Predictions of a model fitted to DFT for known or invented materials (not first-principles results).

| Compound | Space group | Functional | r2SCAN-calculated gap including spin-orbit effects [eV] |
|---|---|---|---|
| AsSe2 | #12 | ML-r2SCAN+SOC | 0.69 |